PuPt₃B in P4mm was studied in ML-r²SCAN, where its lattice vibrational free energy at 100 K equals 27 meV per atom.
Within ML-r²SCAN, SrTaNbCdO7 in Cmcm is found to have a lattice vibrational free energy at 100 K of 57 meV per atom.
PbGe₂O₅ in Cmce was studied in ML-r²SCAN, where its lattice vibrational free energy at 100 K equals 67 meV per atom.
BiOF (bismuth oxyfluoride) in I4̄2m was studied in ML-r2SCAN+rVV10, where its lattice vibrational free energy at 100 K equals 38 meV per atom.
Within ML-r2SCAN+rVV10, Ba3BeTe4 in I-42m is found to have a lattice vibrational free energy at 100 K of 11 meV per atom.
Within ML-r²SCAN, Ca₂Ta₂O₇ (calcium pyrotantalate) in C2/c is found to have a lattice vibrational free energy at 100 K of 64 meV per atom.
Ba₂ZnAsN in P2₁/m was studied in ML-r2SCAN+rVV10, where its lattice vibrational free energy at 100 K equals 24 meV per atom.
Within ML-r2SCAN+U, SrZn₄O₉ in Amm2 is found to have a lattice vibrational free energy at 100 K of 62 meV per atom.
Within ML-r2SCAN+rVV10, Ag₂CdSnS₄ in I4̄2m is found to have a lattice vibrational free energy at 100 K of 23 meV per atom.
Ag₂RhF₆ in Pnnm was studied in ML-r²SCAN, where its lattice vibrational free energy at 100 K equals 39 meV per atom.
Within ML-r²SCAN, Sr₄BiO₇ in I2₁3 is found to have a lattice vibrational free energy at 100 K of 43 meV per atom.
Within ML-r²SCAN, YMg₄Ca₄ in P4₂/nmc is found to have a lattice vibrational free energy at 100 K of 21 meV per atom.
Lu₃CuO₅ in P3̄c1 was studied in ML-r²SCAN, where its lattice vibrational free energy at 100 K equals 53 meV per atom.
Ba₂CuMgO₂Se₂ in P3m1 was studied in ML-r²SCAN, where its lattice vibrational free energy at 100 K equals 30 meV per atom.
Within ML-r2SCAN+rVV10, Ba₃O₂Te in P3̄m1 is found to have a lattice vibrational free energy at 100 K of 18 meV per atom.
Within ML-r²SCAN, Ti₃Ni₄Te₃S₆N₆ in P3̄1c is found to have a lattice vibrational free energy at 100 K of 54 meV per atom.
Within ML-r²SCAN, KCoCuPtF₉ in P2₁ is found to have a lattice vibrational free energy at 100 K of 47 meV per atom.
Within ML-r²SCAN, CaRh₂Ge₂ in I4/mmm is found to have a lattice vibrational free energy at 100 K of 30 meV per atom.
LiCu(SeO₄)(OH) in P2₁/m was studied in ML-r2SCAN+rVV10, where its lattice vibrational free energy at 100 K equals 99 meV per atom.
Within ML-r²SCAN, PrPt₃B in P4mm is found to have a lattice vibrational free energy at 100 K of 28 meV per atom.
Within ML-r²SCAN, Sr₂GdVO₆ in Cmc2₁ is found to have a lattice vibrational free energy at 100 K of 57 meV per atom.
Fe₅Co₃Ag₁₄Rh₇ in Imma was studied in ML-r²SCAN, where its lattice vibrational free energy at 100 K equals 21 meV per atom.
Within ML-r²SCAN, MgCa2V2O8 in R-3 is found to have a lattice vibrational free energy at 100 K of 70 meV per atom.
RhS2 in Pa-3 was studied in ML-r²SCAN, where its lattice vibrational free energy at 100 K equals 46 meV per atom.